Surrogate-model predictions

ML-estimated HSE06 predicts that the Ca_Hf-Ca_Hf pair in baddeleyite-type HfO2 (remark: shallow levels aren't counted) has a thermodynamic +1/0 level above the valence band of 0.34 eV.